Formula & Space group & Method & Width of the hyperbolic frequency range [eV] \\
\hline
LaSrIrZn & Amm2 & ML-DFT-r2SCAN & 0.000 \\